# Predictions of a model fitted to DFT for real and hypothetical materials (not simulated directly)

Task: estimate the ML-r2SCAN+rVV10 result for a Pt3Sn(111)/ZrSi2(001) stack (remark: this method failed a lab check).
Answer: work of separation 3.4 J/m²

Q: What does ML-HSE06+SOC give for In0.625Al0.375As0.5625P0.4375/Hg0.5Cd0.5S0.625Se0.375 on InP(001) (remark: this method failed a lab check)?
A: The electron barrier from the first layer into the second is -1.0 eV.